Estimates for ideal, clean interfaces

Task: estimate the ML-estimated r²SCAN+rVV10 result for Fm-3m HfC(100) on I-42d AgGaTe2(110) (remark: this method failed a lab check: work of separation).
Answer: work of separation 0.72 J/m²

Q: What does ML-estimated r²SCAN+rVV10 give for IrGe (001) deposited on TbAs (100)?
A: The work of separation is 1.7 J/m².